Ca(H2CO4)2·4H2O (space group P-1, no. 2)
functional: ML-r²SCAN+rVV10
effective mass of electrons: 0.8 m_0

ZrUP2 (space group R-3m, no. 166)
functional: ML-r2SCAN
bulk modulus B0: 111 GPa

GaGdAg2Te4 (space group I-4, no. 82), point defect Ag_Gd, in the growth that favours it most
functional: ML-r²SCAN+rVV10 with HSE06 band edges
remark: further charges may be stable
defect formation enthalpy with the Fermi energy at midgap: 0.4 eV

ML tin selenide in contact with iridium(111)
functional: ML-r²SCAN+rVV10
unrelaxed work of separation W_sep: 1.8 J m-2